AsPt$_5$Zn (P4/mmm, no. 123) by ML-DFT-r2SCAN → Poisson ratio (ν) 0.347
Br$_6$GdTl$_3$ (C2, no. 5) by ML-r2SCAN+rVV10 → splitting between the top valence band and the next same-spin band 0.154 eV
In$_9$Rh$_2$ (P2/m, no. 10) by ML-DFT-r2SCAN → solar absorptance α$_s$ (opaque) 33.3 %
Cu$_9$In$_4$Ni$_3$Y$_{16}$ (P6mm, no. 183) by ML-DFT-r2SCAN → interband ε$_2$ at 2 eV 15.9